lanthanum orthovanadate (No. 63); ML-r²SCAN; predicted E_g: 3.85 eV
RaIn₂Si₃O₁₀ (No. 14), absolute temperature 300 K; ML-r²SCAN; isotopically pure lattice thermal conductivity: 3.4 W/(m·K)
Sc₂ZnC₂(1 1 0) surface (No. 139); ML-r²SCAN; work function φ: 3.92 eV
Nd₈Cr₇SbO₂₄ (No. 2); ML-r2SCAN+U (remark: 4f levels left out); predicted E_g: 1.01 eV